Estimated by a model fitted to DFT

## orthorhombic Cu3Sn(001)/tetragonal Sr2Nb5O9(001)
ML-r2SCAN+rVV10 results
work of separation: 1.2 J/m^2

## P21/c MoO2(100) on Fm-3m Ir(111)
ML-r2SCAN+rVV10 results
work of separation: 2.3 J/m^2

## orthorhombic FeSe2(101)/monoclinic As2Se3(010)
ML-r2SCAN+rVV10 results
work of separation: 0.4 J/m^2

## hexagonal TaB2(10-12)/orthorhombic Zn2SnO4(001) [spinel (100)]
ML-r2SCAN+rVV10 results
remark: this method failed a lab check: work of separation
work of separation: 3 J/m^2